PtBi/AlN(000-1) interface by ML-r²SCAN -> interface energy 2.02 J/m²
CaAl2/Cd2SeTe(001) interface by ML-r²SCAN -> interface energy -0.84 J/m²
Zr3In/Si(110) interface by ML-r²SCAN -> interface energy -0.44 J/m²
TiPt8/InGaP2(001) interface by ML-r²SCAN -> interface energy -0.04 J/m²
Sn/CdZnTe2(001) interface by ML-r²SCAN -> interface energy 0.37 J/m²
α-FeSi2/4H-SiC(0001) interface by ML-r²SCAN -> interface energy 1.50 J/m²
PtGa2/4H-SiC(000-1) interface by ML-r²SCAN -> interface energy 1.59 J/m²
AuGa on GaN(0001) by ML-r²SCAN -> interface energy 1.25 J/m²
TaB2/O-terminated diamond(001) interface by ML-r²SCAN -> interface energy -3.27 J/m²
Ti2Pd/AlSb(110) interface by ML-r²SCAN -> interface energy 0.47 J/m²
Be5Au/ZnO(10-10) interface by ML-r²SCAN -> interface energy -2.88 J/m²
Au3Zn/GaN(000-1) interface by ML-r²SCAN -> interface energy 1.01 J/m²